ML estimates for real and hypothetical materials (not first-principles results).

64ZnO–28SnO2–8WO3 glass (mol%); ML-r²SCAN+rVV10 (remark: a learned potential made the glass); E: 101 GPa